Values estimated by a neural network for possibly hypothetical materials:

the Al0.875Ga0.125P0.125Sb0.875/GaP0.4375As0.5625 heterojunction, coherently strained to (110)-oriented Al0.125Ga0.875Sb was studied in ML-HSE06 + spin-orbit coupling (remark: this method failed a lab check), where its valence-band edge of Al0.875Ga0.125P0.125Sb0.875 above that of GaAs0.5625P0.4375 equals -0.05 eV. Al0.9375Ga0.0625As0.25P0.75/In0.125Ga0.875As0.4375P0.5625 on GaAs(001) was studied in ML-HSE06 + spin-orbit coupling (remark: this method failed a lab check), where its valence-band edge of Al0.9375Ga0.0625As0.25P0.75 above that of In0.125Ga0.875As0.4375P0.5625 equals -0.57 eV. Within ML-HSE06 + spin-orbit coupling, Ge/AlP on GaAs(110) (remark: this method failed a lab check) is found to have a valence-band edge of Ge above that of AlP of 1.60 eV. In0.1875Ga0.8125As0.0625Sb0.9375/In0.625Ga0.375As0.625Sb0.375 on GaSb(001) was studied in ML-HSE06 + spin-orbit coupling (remark: this method failed a lab check), where its valence-band edge of In0.1875Ga0.8125As0.0625Sb0.9375 above that of In0.625Ga0.375As0.625Sb0.375 equals 0.29 eV. the Al0.375Ga0.625As0.5625Sb0.4375/AlSb0.375As0.625 heterojunction, coherently strained to (001)-oriented GaSb was studied in ML-HSE06 + spin-orbit coupling (remark: this method failed a lab check), where its valence-band edge of Al0.375Ga0.625As0.5625Sb0.4375 above that of AlAs0.625Sb0.375 equals 0.30 eV. Within ML-HSE06 + spin-orbit coupling, the gallium antimonide/CdTe0.3125Se0.6875 heterojunction, coherently strained to (110)-oriented GaSb (remark: this method failed a lab check) is found to have a valence-band edge of GaSb above that of CdSe0.6875Te0.3125 of 1.05 eV. Within ML-HSE06 + spin-orbit coupling, Hg0.625Mg0.375Te/Cd0.5Mg0.5Te on CdTe(001) (remark: this method failed a lab check) is found to have a valence-band edge of Hg0.625Mg0.375Te above that of Cd0.5Mg0.5Te of 0.42 eV. Within ML-HSE06 + spin-orbit coupling, GaP0.375Sb0.625/GaAs on GaP0.8125Sb0.1875(001) (remark: this method failed a lab check) is found to have a valence-band edge of GaP0.375Sb0.625 above that of GaAs of 0.70 eV. Within ML-HSE06 + spin-orbit coupling, the In0.25Ga0.75As0.0625Sb0.9375/Ga0.375Al0.625Sb heterojunction, coherently strained to (001)-oriented Al0.375Ga0.625Sb (remark: this method failed a lab check) is found to have a valence-band edge of In0.25Ga0.75As0.0625Sb0.9375 above that of Al0.625Ga0.375Sb of 0.32 eV. the aluminum arsenide/Sn0.03125Ge0.96875 heterojunction, coherently strained to (001)-oriented GaAs was studied in ML-HSE06 + spin-orbit coupling (remark: this method failed a lab check), where its valence-band edge of AlAs above that of Ge0.96875Sn0.03125 equals -1.32 eV. Within ML-HSE06 + spin-orbit coupling, the GaSb0.6875P0.3125/AlP0.375As0.625 heterojunction, coherently strained to (001)-oriented GaAs (remark: this method failed a lab check) is found to have a valence-band edge of GaP0.3125Sb0.6875 above that of AlAs0.625P0.375 of 1.49 eV. Within ML-HSE06 + spin-orbit coupling, the In0.375Al0.125Ga0.5As/ZnTe0.5625S0.4375 heterojunction, coherently strained to (110)-oriented InP (remark: this method failed a lab check) is found to have a valence-band edge of In0.375Al0.125Ga0.5As above that of ZnS0.4375Te0.5625 of 0.37 eV. Within ML-HSE06 + spin-orbit coupling, AlP0.25Sb0.75/Hg0.3125Mg0.6875Se on InP(001) (remark: this method failed a lab check) is found to have a valence-band edge of AlP0.25Sb0.75 above that of Hg0.3125Mg0.6875Se of 1.34 eV. Within ML-HSE06 + spin-orbit coupling, AlAs0.75P0.25/Al0.125Ga0.875P on GaAs0.125P0.875(110) (remark: this method failed a lab check) is found to have a valence-band edge of AlAs0.75P0.25 above that of Al0.125Ga0.875P of 0.07 eV. In0.4375Ga0.5625As/ZnSe0.75Te0.25 on InP(001) was studied in ML-HSE06 + spin-orbit coupling (remark: this method failed a lab check), where its valence-band edge of In0.4375Ga0.5625As above that of ZnSe0.75Te0.25 equals 0.48 eV. Within ML-HSE06 + spin-orbit coupling, the aluminum arsenide/ZnTe0.375S0.625 heterojunction, coherently strained to (110)-oriented GaAs0.75P0.25 (remark: this method failed a lab check) is found to have a valence-band edge of AlAs above that of ZnS0.625Te0.375 of 0.13 eV. Within ML-HSE06 + spin-orbit coupling, the Ge0.3125Si0.6875/Si0.0625Ge0.90625Sn0.03125 heterojunction, coherently strained to (001)-oriented Si (remark: this method failed a lab check) is found to have a valence-band edge of Si0.6875Ge0.3125 above that of Si0.0625Ge0.90625Sn0.03125 of -0.74 eV. In0.8125Ga0.1875As/AlAs0.1875Sb0.8125 on GaP0.1875Sb0.8125(001) was studied in ML-HSE06 + spin-orbit coupling (remark: this method failed a lab check), where its valence-band edge of In0.8125Ga0.1875As above that of AlAs0.1875Sb0.8125 equals -0.18 eV. the Ga0.5Al0.5P/gallium arsenide heterojunction, coherently strained to (001)-oriented GaAs was studied in ML-HSE06 + spin-orbit coupling (remark: this method failed a lab check), where its valence-band edge of Al0.5Ga0.5P above that of GaAs equals -0.61 eV. the cadmium sulfide/In0.5625Ga0.4375As0.9375P0.0625 heterojunction, coherently strained to (001)-oriented InP was studied in ML-HSE06 + spin-orbit coupling (remark: this method failed a lab check), where its valence-band edge of CdS above that of In0.5625Ga0.4375As0.9375P0.0625 equals -1.35 eV. Within ML-HSE06 + spin-orbit coupling, the Ga0.0625In0.9375As/Ga0.4375Al0.5625Sb heterojunction, coherently strained to (001)-oriented InP0.6875Sb0.3125 (remark: this method failed a lab check) is found to have a valence-band edge of In0.9375Ga0.0625As above that of Al0.5625Ga0.4375Sb of -0.38 eV. Within ML-HSE06 + spin-orbit coupling, the Ga0.625In0.375As/Hg0.3125Mg0.6875Se0.25Te0.75 heterojunction, coherently strained to (001)-oriented InP (remark: this method failed a lab check) is found to have a valence-band edge of In0.375Ga0.625As above that of Hg0.3125Mg0.6875Se0.25Te0.75 of 0.18 eV. GaSb/In0.75Ga0.25As on In0.25Al0.75As(001) was studied in ML-HSE06 + spin-orbit coupling (remark: this method failed a lab check), where its valence-band edge of GaSb above that of In0.75Ga0.25As equals 0.83 eV. the gallium antimonide/In0.9375Al0.0625As0.5Sb0.5 heterojunction, coherently strained to (001)-oriented In0.375Ga0.625As was studied in ML-HSE06 + spin-orbit coupling (remark: this method failed a lab check), where its valence-band edge of GaSb above that of In0.9375Al0.0625As0.5Sb0.5 equals 0.18 eV.